Surrogate-model predictions

Within ML-estimated hybrid DFT (HSE06), Ge incorporated on the C sublattice paired with F incorporated on the C sublattice (Ge(C)–F(C)) in 4H-SiC is found to have a binding energy (positive if they attract) (F_C(+3) + Ge_C(0) → F_C–Ge_C(+3)) of 0.42 eV.

Sc incorporated on the Zn sublattice paired with La incorporated on the Zn sublattice (Sc(Zn)–La(Zn)) in InGaZnO4 in P2/m, No. 10 (modeled as an ordered alloy) was studied in ML-predicted hybrid DFT (HSE06), where its binding energy (positive if they attract) (La_Zn(+1) + Sc_Zn(+1) → La_Zn–Sc_Zn(+2)) equals -0.15 eV.

Within ML-predicted hybrid DFT (HSE06), Na incorporated on the Si sublattice paired with Hf incorporated on the Si sublattice (Na(Si)–Hf(Si)) in α-quartz SiO2 is found to have a binding energy (positive if they attract) (Hf_Si(0) + Na_Si(-3) → Hf_Si–Na_Si(-3)) of 0.24 eV.

La on B's site next to interstitial vanadium (V, which isn't a vacancy) in h-BN in P63/mmc was studied in ML-hybrid DFT (HSE06) (remark: shallow levels aren't counted), where its transition level below conduction band (+3/+2) equals 5.46 eV.

Interstitial H paired with interstitial Co (H(i)–Co(i)) in monoclinic HfO2 was studied in estimated hybrid DFT (HSE06), where its binding energy (positive if they attract) (Fermi level at the conduction band's bottom) equals 0.17 eV.

Within ML-hybrid DFT (HSE06), Na incorporated on the Ga sublattice paired with Ge incorporated on the Ga sublattice (Na(Ga)–Ge(Ga)) in wurtzite GaN in P6_3mc, No. 186 (remark: shallow levels aren't counted) is found to have a transition level above valence band (+1/0) of 0.24 eV.

B interstitial migration in α-quartz GeO2 in P3_121, No. 152 (+3 charge state) was studied in surrogate hybrid DFT (HSE06), where its migration barrier equals 0.94 eV.

Within ML-hybrid DFT (HSE06), interstitial vanadium paired with interstitial Cu in Si-I is found to have a binding energy (positive if they attract) (Cu_i(0) + vanadium_i(0) → Cu_i–vanadium_i(0)) of 0.93 eV.